Predictions of a model fitted to DFT for possibly hypothetical materials (not simulated directly).

## In₀.₃₇₅Ga₀.₆₂₅As₀.₁₂₅P₀.₈₇₅/Hg₀.₂₅Cd₀.₇₅S₀.₄₃₇₅Se₀.₅₆₂₅, coherently strained to (110)-oriented InP
ML-HSE06 + spin-orbit coupling results
remark: this method failed a lab check
E_c(second layer) - E_c(first layer): -0.45 eV

## K2 O7 Th1 Ti2 (space group Cmc2₁, orthorhombic)
ML-GW (G₀W₀@r2SCAN) results
estimated band gap: 4.52 eV

## amorphous Zn₂₁.₄In₁₃.₇Hf₇.₇O₅₇.₃
ML-r2SCAN+rVV10 results
remark: a learned potential made the glass
mass density: 6.92 g/cc

## F4̄3m InAs(110)/I4̄ ZnIn₂Te₄(100) stack
ML-r2SCAN+rVV10 with HSE06 band edges results
E_v(film) - E_v(substrate): 0.23 eV

## single-layer MoSi₂N₄/NiTe₂ interface
ML-r2SCAN+rVV10 results
work of adhesion W_adh for rigid separation: 0.29 J m⁻²

## Cu1 Hf2 Re1 (space group Fm3̄m, cubic)
ML-r2SCAN meta-GGA results
electron-phonon resistivity at 300 K: 20.6 μΩ-cm

## BaCu2CrS4 (space group I222), (010) surface
ML-r2SCAN meta-GGA results
γ_surf: 0.30 J m⁻²

## amorphous SiO2/HfO2 with an oxide layer of 50% Cs and 50% Ho
ML-r2SCAN meta-GGA results
remark: a learned potential made the glass; this method failed a lab check; the HfO2 is largely crystalline
threshold voltage shift ΔV_th: -1.131 V

## single-layer HfS₂/Co(101̄0) interface
ML-r2SCAN+rVV10 results
work of adhesion W_adh for rigid separation: 1.44 J m⁻²

## ZnO(0001̄)–Ti₃AlC₂ interface
ML-r2SCAN with HSE06 band edges results
remark: this method failed a lab check
Φ_Bn: -0.10 eV

## single-layer HfS₂/ZrTe₂ interface
ML-r2SCAN+rVV10 with HSE06 band edges results
remark: this method failed a lab check
Φ_Bn: 0.29 eV

## bilayer TeS3
ML-r2SCAN+rVV10 results
remark: this method failed a lab check
separation work: 0.272 J m⁻²

## BaSnRuO5 (space group R3m)
ML-r2SCAN meta-GGA results
shear modulus: 52 GPa

## amorphous Si–Ca–O–N (32.1 at.% Si, 13.1 at.% Ca, 9.3 at.% O and 45.4 at.% N)
ML-r2SCAN with HSE06's shift results
remark: a learned potential made the glass; this method failed a lab check
estimated E_Tauc: 4.50 eV

## crystalline Nb3WC4 on amorphous ZrO2
ML-r2SCAN meta-GGA results
remark: a learned potential made the glass; this method failed a lab check
effective work function: 4.05 eV

## Co6 Ni3 Sc5 (space group P2/c, monoclinic)
ML-r2SCAN meta-GGA results
electron-phonon resistivity at 300 K: 53 μΩ-cm